Machine-learning estimates, not calculations

## 4H-SiC, substitutional P impurity at the C site next to vanadium in an interstitial position
ML-hybrid DFT (HSE06) results
binding energy for P$_{C}^{+}$ + vanadium$_{i}^{3+}$ -> (P$_{C}$-vanadium$_{i}$)$^{4+}$ (positive means attraction): -1.14 eV

## m-HfO2, Be on Hf's site next to interstitial Ni
estimated HSE06 results
remark: shallow levels aren't counted
ε(0/-1) referenced to the valence band edge: 2.94 eV